Surrogate-model predictions

Q: What does surrogate HSE06 give for Nb on the Si sublattice immediately neighbouring a single Si vacancy in β-Si3N4 (remark: shallow levels aren't counted)?
A: The thermodynamic charge transition level (+1/0) from the valence band is 0.29 eV.

Task: estimate the ML-estimated HSE06 result for the Re-on-C substitution next to a single Bi atom replacing C in β-SiC (remark: shallow levels aren't counted).
Answer: position of the +3/+2 level above the VBM 0.99 eV

Q: What does ML-HSE06 give for interstitial N beside Be at a Ga site in wurtzite GaN (remark: shallow levels aren't counted)?
A: The +2/+1 charge-state transition energy above the VBM is 0.87 eV.

Task: estimate the ML-estimated HSE06 result for the nearest-neighbour configuration of a single Ba atom replacing Hf and the Cd-on-Hf substitution in monoclinic HfO2 (space group P21/c) (remark: shallow levels aren't counted).
Answer: ε(-2/-3) − E_V 2.43 eV